A fitted model's guesses for known or invented materials.

## Mg4Cd3Hg4S11 (space group Pnnm)
ML-r2SCANh results
static dielectric constant κ: 11

## Mo5Si3 on Ge(111)
ML-r²SCAN results
interface energy per unit area: 1.4 J/m^2

## a-Al0.6W0.4O2.1
ML-r2SCAN with HSE06's shift results
remark: a learned potential made the glass; this method failed a lab check
estimated Eg (Tauc): 4.3 eV

## ScSrLiF6 (space group P-31c)
ML-r²SCAN results
electron band mass: 24 m_0